At the ML-r²SCAN level, the (101) surface of LiCu3Sb4S8 [P-4] shows a surface energy per unit area of 0.32 J/m^2. According to ML-r2SCAN+U+rVV10, the (201) surface of CoNb2O6 [C2/m] has a surface energy per unit area of 1.02 J/m^2. According to ML-r²SCAN, the triclinic B7MoSn8S28 (11-1) surface [P1] has a surface energy per unit area of 0.26 J/m^2. At the ML-r2SCAN+rVV10 level, the (10-1) surface of La5Se6 [C2/m] shows a surface energy per unit area of 0.64 J/m^2. According to ML-r²SCAN, the (110) surface of Ba5Mg4In [P4/mmm] has a surface energy per unit area of 0.46 J/m^2. At the ML-r²SCAN level, the orthorhombic NbBi3O7 (011) surface [C222_1] shows a surface energy per unit area of 0.50 J/m^2. According to ML-r²SCAN, the orthorhombic CoMgSrAs3 (210) surface [Pmn2_1] has a surface energy per unit area of 0.62 J/m^2. According to ML-r²SCAN, the orthorhombic ZnMnO5As (010) surface [Pnma] has a surface energy per unit area of 0.72 J/m^2. At the ML-r²SCAN level, the tetragonal CuIrHfSi2 (001) surface [I-4m2] shows a surface energy per unit area of 1.93 J/m^2. At the ML-r²SCAN level, the monoclinic Bi4Sm3Pr2 (100) surface [P2_1/c] shows a surface energy per unit area of 0.73 J/m^2. According to ML-r²SCAN, the monoclinic Cr4Nb2C3 (102) surface [P2_1/m] has a surface energy per unit area of 2.30 J/m^2. According to ML-r²SCAN, the orthorhombic Pt3Ni3Al3NbTi3 (010) surface [Cmmm] has a surface energy per unit area of 1.90 J/m^2. At the ML-r2SCAN+rVV10 level, the tetragonal KTeOF5 (100) surface [P4/nmm] shows a surface energy per unit area of 0.18 J/m^2. According to ML-r2SCAN+rVV10, the monoclinic ZrMnSe3 (100) surface [P2_1/m] has a surface energy per unit area of 0.43 J/m^2. At the ML-r²SCAN level, the hexagonal Ga2Pd6P (0001) surface [P-62m] shows a surface energy per unit area of 1.37 J/m^2. At the ML-r²SCAN level, the tetragonal Ni2Ta3 (001) surface [I4/mmm] shows a surface energy per unit area of 2.55 J/m^2. According to ML-RPBE, the (510) surface of Fe3Ni4 [C2/m] has a surface energy per unit area of 1.87 J/m^2. According to ML-PBEsol, the trigonal PbHg7Se8 (11-21) surface [P3m1] has a surface energy per unit area of 0.22 J/m^2. According to ML-r²SCAN, the trigonal InTe (0001) surface [P-3m1] has a surface energy per unit area of 0.03 J/m^2. At the ML-r²SCAN level, the rhombohedral Bi3PbMg5Li3 (01-12) surface [R3m] shows a surface energy per unit area of 0.47 J/m^2. According to ML-RPBE, the monoclinic Sn6Zn4Be2Sb9As3 (111) surface [C2] has a surface energy per unit area of 0.38 J/m^2. At the ML-r²SCAN level, the (10-1) surface of C15H16N4O [P-1] shows a surface energy per unit area of 0.07 J/m^2. According to ML-r2SCAN+rVV10, the rhombohedral Pd15B2 (3-1-21) surface [R-3] has a surface energy per unit area of 1.97 J/m^2. According to ML-r²SCAN, the (001) surface of PdAu6Ga [I4/mmm] has a surface energy per unit area of 0.97 J/m^2.